Surrogate-model predictions

{"formula": "hexagonal MnTe (0001)/tetragonal Ga2AsP (100) [zincblende (110)]", "xc": "ML-predicted r²SCAN+rVV10", "work of separation [J/m^2]": 0.58}
{"formula": "hexagonal TaSi2 (0001)/AlB2-type YSi2 (10-10)", "xc": "ML-predicted r²SCAN+rVV10", "work of separation [J/m^2]": 2.6}
{"formula": "R-3m TlErS2(0001) on C2/m Zn2V2O7(110)", "xc": "ML-predicted r²SCAN+rVV10", "work of separation [J/m^2]": 0.27}
{"formula": "tetragonal La2Pd2O5 (100)/cubic InP (110)", "xc": "ML-predicted r²SCAN+rVV10", "work of separation [J/m^2]": 1.06}
{"formula": "cubic BeSe (111)A/hexagonal ZnS (10-10) [4H polytype]", "xc": "ML-predicted r²SCAN+rVV10", "work of separation [J/m^2]": 0.72}
{"formula": "rutile IrO2 (101)/hexagonal Re (0001)", "xc": "ML-predicted r²SCAN+rVV10", "work of separation [J/m^2]": 3.98}
{"formula": "tetragonal Hf2Si (101)/rhombohedral RbSmO2 (10-14)", "xc": "ML-predicted r²SCAN+rVV10", "remark": "this method failed a lab check: work of separation", "work of separation [J/m^2]": 1.34}
{"formula": "cubic PdCu3 (110)/cubic Si (110)", "xc": "ML-predicted r²SCAN+rVV10", "remark": "this method failed a lab check: work of separation", "work of separation [J/m^2]": 3.14}
{"formula": "MAX-phase V2GaC (0001)/cubic V3Sn (100)", "xc": "ML-predicted r²SCAN+rVV10", "work of separation [J/m^2]": 4.64}
{"formula": "hexagonal NbAu2 (11-20)/orthorhombic PdSe2 (001)", "xc": "ML-predicted r²SCAN+rVV10", "remark": "this method failed a lab check: work of separation", "work of separation [J/m^2]": 1.73}
{"formula": "fcc Ac (100)/cubic CdS (110)", "xc": "ML-predicted r²SCAN+rVV10", "remark": "this method failed a lab check: work of separation", "work of separation [J/m^2]": 1.79}
{"formula": "fcc Cu (100)/cubic YMg (110)", "xc": "ML-predicted r²SCAN+rVV10", "work of separation [J/m^2]": 2.71}